Q: What does ML-r²SCAN give for Ti2Mn2GaCo2 (space group Fdd2)?
A: The Ranganathan–Ostoja-Starzewski anisotropy index is 0.76.

Q: What does ML-r2SCAN+rVV10 give for Rb2LiZnBr11 (space group P2_12_12_1)?
A: The Ranganathan–Ostoja-Starzewski anisotropy index is 0.60.

Task: estimate the ML-r2SCAN+rVV10 result for Mg2SnSe3 (space group Cc).
Answer: Ranganathan–Ostoja-Starzewski anisotropy index 1.90

Q: What does ML-r²SCAN give for Mo2FeGa (space group Ama2)?
A: The Ranganathan–Ostoja-Starzewski anisotropy index is 0.34.